A fitted model's guesses for materials that may not exist (not first-principles results).

Zr3B4 in Immm, (001) surface
functional: ML-r²SCAN
azimuthally averaged tensile surface stress: 3.04 N/m

O<sub>2</sub>Si in Pca2<sub>1</sub>, (100) surface
functional: ML-r²SCAN
azimuthally averaged tensile surface stress: 0.01 N/m

Al<sub>2</sub>Cu in Cmmm, (010) surface
functional: ML-r²SCAN
azimuthally averaged tensile surface stress: 1.64 N/m

YGe5Ga2 in I4/mmm, (101) surface
functional: ML-r²SCAN
azimuthally averaged tensile surface stress: 1.12 N/m

AsSnV<sub>6</sub> in Pm-3, (211) surface
functional: ML-r²SCAN
azimuthally averaged tensile surface stress: 2.03 N/m

Ca<sub>3</sub>Ir<sub>2</sub>RuTiZn<sub>2</sub> in Amm2, (010) surface
functional: ML-r²SCAN
azimuthally averaged tensile surface stress: 1.07 N/m

ordered MgSnAs<sub>1.5</sub>P<sub>0.5</sub> in C2, (001) surface
functional: ML-r2SCAN+rVV10
azimuthally averaged tensile surface stress: 1.97 N/m

CoHfSb2O8 in Cmmm, (221) surface
functional: ML-r2SCAN+U
azimuthally averaged tensile surface stress: 0.97 N/m